Estimates for ideal, clean interfaces

According to ML-r2SCAN+rVV10, Pm-3n Nb3Ge(111) on P21/m TaSe3(10-1) has an interface separation energy of 2.39 J/m2. At the ML-r2SCAN+rVV10 level, TaSe₃(101̄)/PtSi(100) shows an interface separation energy of 0.68 J/m2. According to ML-r2SCAN+rVV10, Ti₃B₄(001)/orthorhombic CsPbBr₃(010) (remark: this method failed a lab check: work of separation) has an interface separation energy of 1.31 J/m2. According to ML-r2SCAN+rVV10, PrCd(110)/CoGe₂(201) has an interface separation energy of 2.48 J/m2.